Machine-learning estimates for real and hypothetical materials

We ran ML-r²SCAN on trigonal HfN8Nb3 (P3m1) and found that its resistivity times mean free path along worst axis is 64 ×10⁻¹⁶ Ω m². We ran ML-r2SCAN+rVV10 on tetragonal AuCa4LuO (I4mm) and found that its resistivity times mean free path along worst axis is 44 ×10⁻¹⁶ Ω m².